Compound & Symmetry & System & Method & Remark & Result \\
\hline
ZrMo$_{2}$O$_{8}$(001) with a SrCl$_{2}$(111) overlayer & - & - & ML-r2SCAN+rVV10 & this method failed a lab check & work of separation W$_{sep}$ 0.54 J/m2 \\
Sc$_{3}$Cu$_{4}$Sn$_{3}$Ge & F-43m & - & ML-r2SCAN+rVV10 & - & modulus of rigidity 54 GPa \\
amorphous Si54Mg29Y17 oxide & - & - & ML-DFT (r2SCAN) & a learned potential made the glass & energy of formation -3.09 eV per atom \\
(110)-oriented tin diselenide surface & I-42d & from the bulk band edges & ML-hybrid DFT (HSE06) & - & ionization potential 6.30 eV \\